All values below are estimates from a machine-learned model of what the named method would give, not calculations or measurements. Some random noise has been added.

As for Sc substituting for Si paired with F substituting for Si in zinc-blende SiGe (an ordered alloy), the association energy for neutral pair from neutral constituents (positive means attraction) with ML-HSE comes out at 2.3 eV.
Within the ML-r²SCAN approximation, the segregation energy (final minus initial energy as the dopant leaves the semiconductor interior for the best interface site) for an interstitial Mn atom where YC2 meets Si (110) (remark: an idealized interface) takes the value -1.9 eV.
The ML-HSE value of the Eb for neutral pair from neutral constituents (isolated defects minus complex) for the (Sᵢ + Ta_{Ge}) complex in diamond-cubic germanium is 2.3 eV.
Checked the ML-HSE binding energy (positive if bound) for neutral defects for C on As's site next to Pd on Ga's site in zinc-blende GaAs (F-43m) and got -0.6 eV.
ML-r²SCAN puts the best-site segregation energy for Ru at an interstitial site at the interface of Si (001) with an overlayer of amorphous Ga0.9Al0.1O1.5 (remark: an idealized interface; a learned potential made the glass) at about -0.6 eV.
Note that the ML-HSE binding energy (neutral defects, energy released on pairing) for the titanium-zirconium pair (Ti_i–Zr_Si) in Si is 1.1 eV.
Q: What is the ML-HSE total binding energy (fully separated minus clustered, neutral charge states throughout) for a vacancy decorated with two As and one Sn on adjacent substitutional sites in diamond-cubic Ge? A: 3.6 eV.
The table lists the ML-HSE complex binding energy for neutral pair from neutral constituents (positive = bound) for sulfur replacing oxygen complexed with lithium replacing zinc in B4 ZnO as 0.6 eV.
For a system consisting of the SnTeV complex in germanium (Ge), the ML-HSE total association energy (energy released when the vacancy and all dopants come together, all species neutral) is 3.1 eV.
